Machine-learning estimates, not calculations

formula; method; work of separation W_sep [J m⁻²]
cubic TmAu (100) on tetragonal Ti₂N (110); estimated r2SCAN+rVV10; 3.58